These calculated values have been blurred a little, so none is exact.

Using approximate r²SCAN (VASP, relaxed), we find that the change in electron Schottky barrier height for As_Si at the a-Ti0.33(Si,Ge)0.67/Si0.5Ge0.5 contact (sample 4, plane 4, site 1, neighbours: 1 Ge, 3 Si) is about -0.5 eV.
Evaluating the change in electron Schottky barrier height for B for Si in plane 1 (site 1, with 4 Si as neighbours) at a contact of amorphous Y0.33Si0.67 on Si, sample 4 with approximate r²SCAN (VASP, relaxed, k points: 4) gives about 0.1 eV.
Note that the approximate r²SCAN (VASP, relaxed) change in electron Schottky barrier height for Al_Si at the a-Ti0.50(Si,Ge)0.50/Si0.5Ge0.5 contact (sample 3, plane 2, site 2, neighbours: 2 Ge, 2 Si) is about 0.1 eV.
The approximate r²SCAN (VASP, relaxed, k points: 4) result for the change in electron Schottky barrier height of a-Ni0.50Ge0.50/Ge contact sample #3 with Ge-site S in the film (site #2, neighbors 2 × Ni, 3 × Ge) is about -0.1 eV.
According to approximate r²SCAN (VASP, relaxed, k points: 4, spin orbit: False), the change in electron Schottky barrier height for P-doped a-Pt0.50Si0.50/Si contact sample 2 (dopant on Si site 1, layer 1, coordination: 2 Pt + 2 Si) equals -0.05 eV.
In the approximate r²SCAN (Ansatz, on VASP's structure) description of wide sample 7 of the Se-doped a-Ti0.50(Si,Ge)0.50/Si0.5Ge0.5 junction (dopant in place of Ge at film site 12, 4 Ti + 2 Ge coordination), the change in electron Schottky barrier height is -0.2 eV.
Approximate r²SCAN (Ansatz, unrelaxed, k points: 2, spin orbit: False) | In substituting for Si in atomic layer 1 (site 1, coordinated by 3 Ti, 2 Ge and 1 Si) in sample 3 of an amorphous Ti0.62(Si,Ge)0.38 contact on Si0.5Ge0.5 | change in electron Schottky barrier height | -0.2 eV
